Approximate values from a learned model for real and hypothetical materials (not first-principles results):

With ML-DFT (r2SCAN), we obtain for MgSn5W3O15 in P21/c a highest polar longitudinal optical phonon frequency of 907 cm^-1.
Calculations on Sn2TcLu3O9 in Pnma (calculated at 300 K) with ML-r2SCAN+U yield a heat-capacity-weighted relative anharmonic linewidth (% of phonon frequency) of 2.83.